Neural-network predictions for real and hypothetical materials (not simulated directly)

tetragonal Br5Cl10I6Pb6Rb9 (P-4m2)
functional: ML-r²SCAN+rVV10
in-plane (ab) hole effective mass: 0.50 m_0

hexagonal AsBrHI (P6_3mc)
functional: ML-r²SCAN+rVV10
in-plane (ab) hole effective mass: 1.51 m_0

rhombohedral O24Ta3TiV6 (R3)
functional: ML-r2SCAN
in-plane (ab) hole effective mass: 10.7 m_0

BaGe(PO4)2 (P4mm)
functional: ML-r2SCAN
in-plane (ab) hole effective mass: 1.88 m_0

rhombohedral C8LaO8Rb (R3m)
functional: ML-r2SCAN
in-plane (ab) hole effective mass: 7.9 m_0

CaCdSeS (P3m1)
functional: ML-r2SCAN
in-plane (ab) hole effective mass: 1.11 m_0

hexagonal AlCa3Na3Sb4 (P6_3mc)
functional: ML-r²SCAN+rVV10
in-plane (ab) hole effective mass: 0.89 m_0

trigonal CdMgS2 (P3m1)
functional: ML-r2SCAN
in-plane (ab) hole effective mass: 1.13 m_0

hexagonal Fr4I13Pd2Rb2Tl3 (P6_3/m)
functional: ML-r²SCAN+rVV10
in-plane (ab) hole effective mass: 2.74 m_0

tetragonal BaCu2Se2 (I4/mmm)
functional: ML-r²SCAN+rVV10
in-plane (ab) hole effective mass: 0.89 m_0

Sr4TaPO9 (P-3c1)
functional: ML-r²SCAN+U
in-plane (ab) hole effective mass: 3.4 m_0

RbPbYF6 (P312)
functional: ML-r²SCAN+rVV10
in-plane (ab) hole effective mass: 6.7 m_0

hexagonal F22GeO2Zr6 (P6_3mc)
functional: ML-r2SCAN
in-plane (ab) hole effective mass: 22.6 m_0

LiNaPtF6 (P312)
functional: ML-r2SCAN
in-plane (ab) hole effective mass: 15.0 m_0

Tb2AsPO6 (R3m)
functional: ML-r2SCAN
in-plane (ab) hole effective mass: 3.9 m_0

tetragonal Mo4Na5O16Tb (I4_1/a)
functional: ML-r2SCAN
in-plane (ab) hole effective mass: 12.5 m_0

Na3VO4 (P-421c)
functional: ML-r2SCAN
in-plane (ab) hole effective mass: 12.4 m_0

tetragonal F2Mn2OPb2Se2 (I4/mmm)
functional: ML-r2SCAN
in-plane (ab) hole effective mass: 0.81 m_0

tetragonal Cr5MgO8 (I-4m2)
functional: ML-r²SCAN+U
in-plane (ab) hole effective mass: 5.7 m_0

rhombohedral CdK2Rb2Sb2 (R-3m)
functional: ML-r²SCAN+rVV10
in-plane (ab) hole effective mass: 2.68 m_0

hexagonal F22Hf6O2Sn (P6_3mc)
functional: ML-r2SCAN
in-plane (ab) hole effective mass: 17.0 m_0

Fr3Ca2Br7 (I4/mmm)
functional: ML-r²SCAN+rVV10
in-plane (ab) hole effective mass: 4.7 m_0

hexagonal CFKMgO3 (P-62m)
functional: ML-r2SCAN
in-plane (ab) hole effective mass: 4.7 m_0

rhombohedral Cs6Ge2Lu2Te9 (R-3)
functional: ML-r²SCAN+rVV10
in-plane (ab) hole effective mass: 2.88 m_0

trigonal CaNbO6V (P-31c)
functional: ML-r2SCAN
in-plane (ab) hole effective mass: 3.5 m_0

tetragonal Cl4CsH2Li (I422)
functional: ML-r2SCAN
in-plane (ab) hole effective mass: 4.0 m_0

trigonal Cl12I6Li6S2Se (P-31m)
functional: ML-r²SCAN+rVV10
in-plane (ab) hole effective mass: 2.52 m_0

rhombohedral Li7NpO6 (R3)
functional: ML-r2SCAN
in-plane (ab) hole effective mass: 21.8 m_0

hexagonal Nb6O19Th2 (P6_3/mcm)
functional: ML-r2SCAN
in-plane (ab) hole effective mass: 5.3 m_0

rhombohedral BrClFSi (R3m)
functional: ML-r²SCAN+rVV10
in-plane (ab) hole effective mass: 2.93 m_0

K3AgCu2H6 (P-3m1)
functional: ML-r2SCAN
in-plane (ab) hole effective mass: 1.92 m_0

rhombohedral B2S4Sr (R-3c)
functional: ML-r²SCAN+rVV10
in-plane (ab) hole effective mass: 1.67 m_0